Values estimated by a neural network for real and hypothetical materials:

* Y5Ni2Al3 (Cmcm): ML-r2SCAN electron-phonon resistivity at 300 K 136 uOhm cm